* SrRuAgGe (space group P4/nmm): ML-r²SCAN plasmonic quality −ε1/ε2 at 633 nm 0.16